Output of a DFT surrogate for materials that may not exist (not calculations).

1. silicon-carbon-nitrogen glass (35 at.% Si, 16 at.% C and 49 at.% N, mass density 2.362 g cm⁻³): ML-r2SCAN+rVV10 (remark: a learned potential made the glass) Young's modulus 172 GPa
2. tetragonal ZrMgPd2 (101) surface (P4/mmm): ML-r2SCAN meta-GGA surface energy 1.52 J/m2
3. tetragonal Ba2HfTe2S2 (I4/mmm), T = 300 K: ML-r2SCAN+rVV10 isotopically pure lattice thermal conductivity 2.87 W/(m K)
4. Ti2Co2BiSb (Pm), (201) surface, from the bulk band edges: ML-HSE06 hybrid DFT ionization potential 4.51 eV
5. TaC(100) (Fm-3m)/CaZrO3(100) (Pnma) interface: ML-r2SCAN+rVV10 (remark: this method failed a lab check) work of separation 1.75 J/m²
6. Sc2GeTe (P-1): ML-r2SCAN meta-GGA bulk modulus 70 GPa
7. orthorhombic Ag5Al3 (Cmmm): ML-r2SCAN meta-GGA shear modulus 31.6 GPa
8. tetragonal TiMg4 (I4/m), magnesium–titanium anti-site defect pair, charge: 0: ML-r2SCAN meta-GGA energy to exchange two nearby atoms 0.60 eV